LiGdTi2O6 [Pmc21], (001) surface, from the bulk band edges by ML-r2SCAN => ionization energy 6.78 eV
trigonal CaMg7O8 [P3m1], (01-11) surface plane, from the bulk band edges by ML-HSE06 => ionization energy 5.45 eV
Sb3AsTe6 [P21/m], (001) surface, from the bulk band edges by ML-HSE06 => ionization energy 4.73 eV
zircon-type TiSiO4, (100) surface plane, from the bulk band edges by ML-r2SCAN => ionization energy 8.20 eV
Sn3O5 [Immm], (110) surface, from the bulk band edges by ML-r2SCAN => ionization energy 5.40 eV
monoclinic Sr2ZnWO6 [P2_1/c], (001) surface plane, from the bulk band edges by ML-HSE06 => ionization energy 5.31 eV
cubic CsTiO3 [Pm-3m], (211) surface plane, from the bulk band edges by ML-HSE06 => ionization energy 6.09 eV
Na(H3PS4)(H2PS4) [P21/c], (10-2) surface, from the bulk band edges by ML-r2SCAN => ionization energy 6.24 eV
monoclinic Li2ZrO2F4 [C2/m], (11-2) surface plane, from the bulk band edges by ML-HSE06 => ionization energy 8.08 eV
Y2Se2O [C2/m], (100) surface, from the bulk band edges by ML-r2SCAN => ionization energy 5.45 eV
tetragonal K2PtO4 [I4/mmm], (001) surface plane, from the bulk band edges by ML-HSE06 => ionization energy 4.68 eV
tetragonal Ba4GeP4 [P4_2/nmc], (101) surface plane, from the bulk band edges by ML-HSE06 => ionization energy 2.92 eV
stillwellite-type SrBAsO5, (01-12) surface plane, from the bulk band edges by ML-HSE06 => ionization energy 8.42 eV
orthorhombic Cs2LiVTe4 [Cmc2_1], (110) surface plane, from the bulk band edges by ML-r2SCAN => ionization energy 4.23 eV
monoclinic B8H10Cl2MnN4O2 [C2/c], (11-1) surface plane, from the bulk band edges by ML-HSE06 => ionization energy 6.43 eV
monoclinic Na2ZrO2(PO4) [C2/m], (201) surface plane, from the bulk band edges by ML-HSE06 => ionization energy 7.23 eV
Sn2P5O15 [P3m1], (0001) surface, from the bulk band edges by ML-r2SCAN => ionization energy 6.23 eV
orthorhombic BeGe2O5 [Pnnm], (102) surface plane, from the bulk band edges by ML-r2SCAN => ionization energy 8.35 eV
orthorhombic Bi2Al4S9 [Pbam], (110) surface plane, from the bulk band edges by ML-r2SCAN => ionization energy 6.32 eV
ZnMoSe4 [P-1], (001) surface, from the bulk band edges by ML-r2SCAN => ionization energy 5.54 eV
trigonal Ba3W2VO9 [P-3m1], (01-12) surface plane, from the bulk band edges by ML-r2SCAN+U => ionization energy 3.13 eV
trigonal BaZn2As2 [P-3m1], (0001) surface plane, from the bulk band edges by ML-HSE06 => ionization energy 4.79 eV
trigonal CaMg5As4 [P-3m1], (0001) surface plane, from the bulk band edges by ML-r2SCAN => ionization energy 3.75 eV
BiMnGaO5 [Pbam], (100) surface, from the bulk band edges by ML-HSE06 => ionization energy 6.23 eV